Surrogate-model predictions

Task: estimate the ML-r2SCAN+rVV10 result for P4mm PbTiO3(100) on F-43m BN(100).
Answer: work of separation 2.94 J/m²

Q: What does ML-r2SCAN+rVV10 give for Fd-3m MgIn2S4(100) on P4/nmm BaHI(001)?
A: The work of separation is 0.23 J/m².

Task: estimate the ML-r2SCAN+rVV10 result for I4/m Nb21S8(100) on Pnma IrSi(011).
Answer: work of separation 3.45 J/m²

Task: estimate the ML-r2SCAN+rVV10 result for CaCu5-type YCo<sub>5</sub> (10-10) covered by fluorite-type NiSi<sub>2</sub> (111).
Answer: work of separation 3.95 J/m²

Task: estimate the ML-r2SCAN+rVV10 result for P63/mcm Sc5Si3(10-10) on P-3m1 MgBr2(0001) (remark: this method failed a lab check: work of separation).
Answer: work of separation 0.43 J/m²

Task: estimate the ML-r2SCAN+rVV10 result for TiSi<sub>2</sub> (010) (Fddd) covered by hexagonal V<sub>2</sub>AlC (0001).
Answer: work of separation 4.56 J/m²

Q: What does ML-r2SCAN+rVV10 give for cubic ScPtSb (110) covered by cubic LaZn (100) (remark: this method failed a lab check: work of separation)?
A: The work of separation is 2.31 J/m².

Q: What does ML-r2SCAN+rVV10 give for B2 TbMg (100) covered by cubic TbHg (110)?
A: The work of separation is 2.1 J/m².

Task: estimate the ML-r2SCAN+rVV10 result for Im-3m Li(110) on C2/c SnNb2O6(001) (remark: this method failed a lab check: work of separation).
Answer: work of separation 1.97 J/m²

Task: estimate the ML-r2SCAN+rVV10 result for Fd-3m PrMg2(110) on I4/mmm Bi2O2Te(103) (remark: this method failed a lab check: work of separation).
Answer: work of separation 2.39 J/m²

Q: What does ML-r2SCAN+rVV10 give for Ca (111)/Ta<sub>2</sub>B (101) (remark: this method has passed no lab check, and failed one on pairs that react)?
A: The work of separation is 2.3 J/m².

Task: estimate the ML-r2SCAN+rVV10 result for cubic BaF<sub>2</sub> (110) covered by cubic CsBr (100).
Answer: work of separation 0.25 J/m²

Q: What does ML-r2SCAN+rVV10 give for CsCl-type SmRh (110) covered by hexagonal SrAg<sub>5</sub> (0001)?
A: The work of separation is 2.07 J/m².

Task: estimate the ML-r2SCAN+rVV10 result for hexagonal Pd<sub>2</sub>Si (11-21) covered by orthorhombic ZrSi (001).
Answer: work of separation 2.97 J/m²

Task: estimate the ML-r2SCAN+rVV10 result for Fm-3m Ac(111) on Pm-3m TiRu(110).
Answer: work of separation 2.87 J/m²

Q: What does ML-r2SCAN+rVV10 give for Fd-3m YNi2(100) on Fm-3m Ir(111)?
A: The work of separation is 4.38 J/m².

Q: What does ML-r2SCAN+rVV10 give for hexagonal Hf<sub>3</sub>Al<sub>3</sub>C<sub>5</sub> (0001) covered by fcc Al (111)?
A: The work of separation is 2.25 J/m².

Q: What does ML-r2SCAN+rVV10 give for K (110)/Al-terminated Ti<sub>2</sub>AlC (0001) (remark: this method has passed no lab check, and failed one on pairs that react)?
A: The work of separation is 0.73 J/m².

Task: estimate the ML-r2SCAN+rVV10 result for wolframite InNbO<sub>4</sub> (010) covered by rock-salt NaI (100).
Answer: work of separation 0.38 J/m²

Task: estimate the ML-r2SCAN+rVV10 result for monoclinic Sr<sub>2</sub>B<sub>2</sub>O<sub>5</sub> (001) covered by rhombohedral LaCuO<sub>3</sub> (01-12) (remark: this method failed a lab check: work of separation).
Answer: work of separation 0.85 J/m²

Q: What does ML-r2SCAN+rVV10 give for P-3m1 La2O2S(01-11) on Fm-3m BaO(100)?
A: The work of separation is 0.77 J/m².

Task: estimate the ML-r2SCAN+rVV10 result for Im-3m Ta(110) on Imma BaAg2(011).
Answer: work of separation 1.88 J/m²

Q: What does ML-r2SCAN+rVV10 give for cubic ZnSe (110) covered by cubic MgAu (111) (remark: this method failed a lab check: work of separation)?
A: The work of separation is 0.82 J/m².

Q: What does ML-r2SCAN+rVV10 give for monoclinic Ni<sub>3</sub>Sn<sub>4</sub> (20-1) covered by cubic Ir (110)?
A: The work of separation is 4.11 J/m².

Task: estimate the ML-r2SCAN+rVV10 result for orthorhombic BaTiO<sub>3</sub> (100) covered by orthorhombic Cr<sub>3</sub>C<sub>2</sub> (001) (remark: this method failed a lab check: work of separation).
Answer: work of separation 3.38 J/m²

Q: What does ML-r2SCAN+rVV10 give for Fd-3m LaNi2(100) on Pmn21 WTe2(001)?
A: The work of separation is 1.15 J/m².

Q: What does ML-r2SCAN+rVV10 give for orthorhombic LaOS (201) covered by hexagonal NdGa<sub>2</sub> (10-12) (remark: this method failed a lab check: work of separation)?
A: The work of separation is 1.87 J/m².

Task: estimate the ML-r2SCAN+rVV10 result for P63/mmc La(0001) on Immm LiC(101) (remark: this method failed a lab check: work of separation).
Answer: work of separation 1.27 J/m²

Task: estimate the ML-r2SCAN+rVV10 result for orthorhombic V<sub>3</sub>B<sub>4</sub> (001) covered by cubic Fe (100).
Answer: work of separation 4.81 J/m²

Task: estimate the ML-r2SCAN+rVV10 result for Fd-3m YRh2(110) on Pm-3m TbHg(110).
Answer: work of separation 3.29 J/m²

Task: estimate the ML-r2SCAN+rVV10 result for R-3m RbDyO2(10-14) on Fd-3m La2Zr2O7(110).
Answer: work of separation 0.91 J/m²

Task: estimate the ML-r2SCAN+rVV10 result for tetragonal TaMoN (001) covered by rhombohedral MoB<sub>2</sub> (10-14).
Answer: work of separation 2.5 J/m²